Values estimated by a neural network for materials that may not exist (not simulated directly)

ML-hybrid DFT (HSE06) run on Cs6Ba3Y3Te11Au5 (P21/c) finished: predicted VBM–CBM gap = 1.44 eV
ML-DFT (r2SCAN) run on Ba7CaCu16O16 (I-42m) finished: B_0 = 68 GPa
ML-optB86b-vdW run on LiAu2Cu4 (R-3m) finished: E_f = -0.09 eV atom⁻¹
ML-r2SCAN+rVV10 run on Mg7ZnTe8 (P3112) (remark: without LO-TO splitting) finished: ω_max(Γ) = 288 cm-1